Surrogate-model predictions

Calculations on Be on Al's site next to N on O's site in alpha-Al2O3 [R-3c] with surrogate HSE yield an Eb (neutral defects, positive = bound) of 1.26 eV.
Calculations on the Ge-F pair (Ge(Al)–F(i)) in rhombohedral perovskite LaAlO3 with ML-estimated HSE (remark: shallow levels aren't counted) yield an acceptor ionization energy (0/1-) of 5.01 eV.
With surrogate HSE, we obtain for the Ba-P pair (Ba(Sc)–P(O)) in C-type Sc2O3 an Eb (neutral defects, positive = bound) of 2.71 eV.
With surrogate HSE, we obtain for the C-Sc pair (C(O)–Sc(Ge)) in α-quartz GeO2 [P3_121] an Eb (neutral defects, positive = bound) of 1.92 eV.